Task: estimate the ML-r2SCAN meta-GGA result for the point defect v$_{\mathrm{Gd}}^{×}$ in orthorhombic GdBO$_3$ in Pnma (Gd-rich).
Answer: defect formation energy 14.57 eV